ZrPS₄(010) (C2/m, no. 12), from the bulk band edges by ML-r2SCAN+U → ionization potential 6.27 eV